Rough figures, taken from calculations and perturbed at random.

According to approximate r2SCAN+rVV10 with HSE06 band edges, the valence band step from SnWO₄ to BiO₂ for BiO₂(100)/SnWO₄(010) equals about -0.88 eV.
For reference, the approximate r2SCAN complex binding energy (> 0 is attractive) for Fe_{Ga}× + O_{N}• -> (Fe_{Ga}-O_{N})• for the O_{N}-Fe_{Ga} complex in GaN is about 0.32 eV.
The approximate HSE06 result for the E(0/1-) - E_VBM of the In_{Ge}-Ga_{Ge} complex in Ge is about 0.03 eV.
The approximate HSE06 with spin–orbit coupling functional places the valence band step from Al₀.₁₈₇₅Ga₀.₈₁₂₅As to In₀.₂₅Al₀.₇₅P for InₓAl₁₋ₓP (x = 0.25)/AlₓGa₁₋ₓAs (x = 0.1875), strained to GaAs (001) at -0.7 eV.
For V_{Cd}-mediated Mg_{Cd} diffusion in CdTe (2- charge state), the three-dimensional migration energy expected from approximate HSE06 is about 0.84 eV.
[approximate r2SCAN+rVV10] The unrelaxed work of separation W_sep for monolayer ZrSe3 on Pd(111) (remark: the sheet didn't stay whole) is 1.92 J m-2.
The upper-bound migration barrier for 3D percolation obtained with approximate r2SCAN for Fe hopping between interstitial positions in ordered ferroelectric Hf₀.₅Zr₀.₅O₂ (neutral charge state, unpaired electrons: 2) is 2.84 eV.
Estimated three-dimensional migration energy for H hopping between interstitial positions in zinc-blende BN (1- charge state) (approximate r2SCAN): 1.20 eV.
For the dopant energy at the interface relative to that in bulk GaAs for Mn in place of Al or Ga at the interface of AlAs on GaAs(001) (1.56×10¹⁴ per cm²), the approximate r2SCAN value is about 0.09 eV.
As for Fd-3m ZnFe2O4(110) on Fm-3m HfO2(110), the work of interfacial separation with approximate r2SCAN+rVV10 comes out at about 1.9 J m-2.
